Estimated by a model fitted to DFT

| crystal | theory | remark | work of separation [J/m²] |
|---|---|---|---|
| zinc-blende AlSb(111)B/rhombohedral MoS2(0001) | ML-predicted r²SCAN+rVV10 | - | 0.3 |
| δ-NbN(100)/orthorhombic CaAg(001) | ML-predicted r²SCAN+rVV10 | - | 1.3 |
| interface between Y(0001) and NiSi(111) | ML-predicted r²SCAN+rVV10 | this method has passed no lab check, and failed one on pairs that react | 3.4 |
| tetragonal CoGa3(001)/TaN(11-20) [P-62m] | ML-predicted r²SCAN+rVV10 | - | 2.4 |
| monoclinic LuNbO4(110)/orthorhombic ZnSiN2(120) | ML-predicted r²SCAN+rVV10 | - | 1.8 |
| WC-type MoP(10-10)/orthorhombic VB(010) | ML-predicted r²SCAN+rVV10 | - | 4.3 |
| orthorhombic ZrSi(001)/hexagonal TaS2(0001) | ML-predicted r²SCAN+rVV10 | - | 1.6 |
| fcc Cu(111)/trigonal BaMg2As2(10-11) | ML-predicted r²SCAN+rVV10 | this method failed a lab check: work of separation | 1.2 |
| α-MoB(001)/orthorhombic BaAg2(121) | ML-predicted r²SCAN+rVV10 | - | 2 |
| interface between RuAl(110) and Ta2O5(111) | ML-predicted r²SCAN+rVV10 | this method failed a lab check: a work of adhesion's change between two substrates | 1.4 |
| cubic Cu3Au(111)/cubic ZrRu(110) | ML-predicted r²SCAN+rVV10 | - | 3.7 |
| interface between Ce(111) and BaO-terminated BaZrO3(001) | ML-predicted r²SCAN+rVV10 | this method failed a lab check: a work of adhesion's change between two substrates | 1.2 |
| Sr(001) on Ga2O3(0001) (corundum structure) | ML-predicted r²SCAN+rVV10 | this method failed a lab check: a work of adhesion's change between two substrates | 2.4 |
| hexagonal TaSi2(10-11)/hexagonal SrPd5(10-10) | ML-predicted r²SCAN+rVV10 | - | 4.2 |
| Fm-3m YSe(100) on P-62m TaN(10-10) | ML-predicted r²SCAN+rVV10 | - | 2.7 |
| fcc Rh(111)/orthorhombic IrGe(011) | ML-predicted r²SCAN+rVV10 | - | 3.5 |